Estimated by a model fitted to DFT

formula & theory & remark & work of separation [J/m^2] \\
\hline
I4/mmm MoSi2(101) on R-3m Y2C(0001) & ML-r²SCAN+rVV10 & - & 3.33 \\
cubic LaZn(110)/orthorhombic GdAlO3(001) stack & ML-r²SCAN+rVV10 & this method failed a lab check: work of separation & 1.47 \\
cubic TbZn(111)/orthorhombic Li2PdO2(011) stack & ML-r²SCAN+rVV10 & this method failed a lab check: work of separation & 2.29 \\
P21/m NbSe3(001) on Fm-3m SrCl2(110) & ML-r²SCAN+rVV10 & this method failed a lab check: work of separation & 0.35 \\
Al(001)/Zr-terminated ZrB2(0001) (aluminium diboride type) & ML-r²SCAN+rVV10 & this method has passed no lab check, and failed one on pairs that react & 3.94 \\
monoclinic Sr2Ru3O10(100)/tetragonal In(110) stack & ML-r²SCAN+rVV10 & - & 1.61 \\
cubic Au(111)/cubic PtAl(110) stack & ML-r²SCAN+rVV10 & - & 2.57 \\
cubic SrTl(110)/hexagonal NbAu2(11-20) stack & ML-r²SCAN+rVV10 & - & 2.36 \\